Surrogate-model predictions

## 4H-SiC, complex of a Mo-on-C substitution and Cu in an interstitial position
ML-HSE06 results
remark: shallow levels aren't counted
E(0/-) - E_VBM: 2.78 eV

## zinc-blende GaAs, complex of a P-on-As substitution and O in an interstitial position
ML-predicted HSE06 results
E_bind (> 0 is attractive) for neutral pair from neutral constituents: 0.4 eV

## HfO2 [Pca21], W on Hf's site next to interstitial Cr
surrogate HSE06 results
E_bind (> 0 is attractive) for neutral pair from neutral constituents: 0.77 eV

## 2H-MoS2 [P63/mmc], C on S's site next to Sn on Mo's site
ML-HSE06 results
remark: shallow levels aren't counted
E(-/2-) - E_VBM: 0.81 eV